Estimated by a model fitted to DFT

crystal, space group, system, theory, remark, result
beta-Ga2O3, "C2/m, No. 12", Mn_i-N_i, ML-HSE, shallow levels aren't counted, E(3+/2+) - E_VBM 1.01 eV
cubic In2O3, -, Mo_In-Ti_In, ML-predicted HSE, shallow levels aren't counted, E(3+/2+) - E_VBM 2.07 eV
θ-Al2O3, -, P_O-N_i, ML-estimated HSE, shallow levels aren't counted, E(+/0) - E_VBM 2.6 eV
diamond cubic Si, Fd-3m, N on Si's site next to interstitial Mn, ML-predicted HSE, shallow levels aren't counted, E(+/0) - E_VBM 0.54 eV
zinc-blende SiC, -, Sc_C-F_i, estimated HSE, shallow levels aren't counted, E(+/0) - E_VBM 0.92 eV
GaN, -, Be_i-Li_i, surrogate HSE, shallow levels aren't counted, E(3+/+) - E_VBM 2.88 eV
HfZrO4, Pc, "Al on Hf's site next to Be on Hf's site, an ordered alloy", ML-predicted HSE, shallow levels aren't counted, E(0/-) - E_VBM 1.26 eV
ferroelectric orthorhombic HfO2, -, Se_O-Ta_Hf, ML-HSE, shallow levels aren't counted, E(3+/+) - E_VBM 1.54 eV